Wherever a method is named below, the value is a machine-learned estimate of what it would give, not a calculation or measurement. Some random noise has been added.

The interstitial binding energy (relative to the existing neutral cluster and a distant neutral interstitial, positive if bound) obtained with estimated HSE06 for an extra O atom between lattice sites trapped by the vacancy-dopant cluster Sb4V in Ge is 0.59 eV.
The entry for a defect pair in silicon with interstitial Ni next to an interstitial W atom records the estimated HSE06 neutral complex binding energy as 1.3 eV.
The estimated HSE06 prediction for the capture energy (drop in energy on adding one neutral interstitial to the neutral cluster) of an interstitial Fe atom bound to a vacancy whose nearest neighbours include one Sn in germanium is 3.1 eV.
For reference, the estimated HSE06 trapping energy (energy released when the neutral cluster binds one more neutral interstitial) for the Cr interstitial attached to a vacant site bordered by four B in substitutional positions in silicon is about 2.37 eV.
With the estimated HSE06 functional, the defect-pair binding energy (all species neutral, positive for attraction) for the F_i defect as a nearest neighbour of an extra Cr atom between lattice sites in germanium works out to 0.9 eV.
In this work, the neutral binding energy (referenced to the two isolated neutral defects, positive if pairing is favoured) for the 1NN complex of Ta at an interstitial site with one Ti atom in place of a host Si atom in Si (Fd-3m) at the estimated HSE06 level is 2.0 eV.
Result for the Ge monovacancy next to substitutional Se on the Ge site in SiGe, ordered as zinc blende (the real alloy is random) (remark: all defects neutral), estimated HSE06 level, defect-pair binding energy: about 2.7 eV.
For Y occupying one Si site and the Ta_Si substitutional defect on neighbouring sites in Si (Fd-3m), the estimated HSE06 binding energy (cost of moving the two defects far apart, all species neutral) is 3.2 eV.
The estimated HSE06 binding energy (drop in energy from two distant neutral defects to one neutral pair) for a substitutional H atom and the Mn_i defect side by side in Ge (Fd-3m) is 3.22 eV.
Applied to the nearest-neighbour pair of interstitial Na and the Ag interstitial in Si (Fd-3m), estimated HSE06 gives the binding energy (cost of moving the two defects far apart, all species neutral) as about 0.96 eV.
